Approximate values: calculated results with some random noise added.

For the electron barrier from the first layer into the second for the CdS₁₋ₓTeₓ (x = 0.75)/Hg₀.₃₁₂₅Cd₀.₆₈₇₅S₀.₅Te₀.₅ heterojunction, pseudomorphic on Zn₀.₄₃₇₅Mg₀.₅₆₂₅Te(110), the approximate HSE06+SOC value is -0.5 eV.
The short answer is that the approximate r²SCAN with hybrid band edges hole barrier for amorphous Sc₂O₃/InP (remark: a learned potential made the glass; this method failed its lab check) is 1.86 eV.
In approximate r2SCAN, the lowest energy found relative to the nearest pair (charge -2, 4.27 Å apart) associated with a hafnium–carbon defect pair (Hf_{Zr}–C_{O}) in monoclinic ZrO₂ (P2₁/c) is -0.13 eV.
The short answer is that the approximate r2SCAN lowest energy found relative to the nearest pair (charge -2, 5.91 Å apart) for a zinc–beryllium defect pair (Zn_{In}–Be_{In}) in cubic InP (F4̄3m) is -0.2 eV.
Property: segregation energy per defect; system: a Σ13(510) grain boundary in Mo with O in hole 1 and O in hole 2; approximate LDA (VASP, on a learned potential's structure) value: about -2.47 eV.
For Sc incorporated on Al or Ga sites at the Al₀.₂₅Ga₀.₇₅As/GaAs(001) heterojunction interface (0.78×10¹⁴ cm⁻²), approximate r2SCAN gives the segregation energy (from the interior of Al0.25Ga0.75As) as -0.03 eV.
The approximate PBE0 result for the binding energy (positive if they attract) (Sc_Hf(-1) + Si_Hf(0) → Sc_Hf–Si_Hf(-1)) of a silicon–scandium defect pair (Si_{Hf}–Sc_{Hf}) in ordered Hf₀.₅Zr₀.₅O₂ (Pc, ordered alloy) is about 0.3 eV.
The approximate r2SCAN prediction for the migration barrier (along [0 0 1]) of diffusion of interstitial titanium in β-Ga₂O₃ (+4 charge state) is 1.0 eV.
Property: migration barrier (within the (0 0 1) plane); system: diffusion of interstitial titanium in bulk 2H-WS₂ (+2 charge state, unpaired electrons: 2) (remark: r2SCAN's barrier changed by -0.15 eV from the smaller supercell to the larger, so it may not be converged in the cell's size); approximate HSE06 value: about 0.7 eV.
With the approximate HSE06+SOC functional, the electron barrier from the first layer into the second for the GaAs/In₀.₃₇₅Ga₀.₆₂₅As₀.₅₆₂₅P₀.₄₃₇₅ heterojunction, pseudomorphic on GaAs(001) works out to -0.2 eV.
The segregation energy from the bulk for substitutional Ga on Si site 2 (3 Co and 4 Si neighbors) in layer 1 of the a-Co₀.₅₀Si₀.₅₀/Si interface (sample 1), according to approximate r²SCAN (VASP, relaxed), is about -0.51 eV.
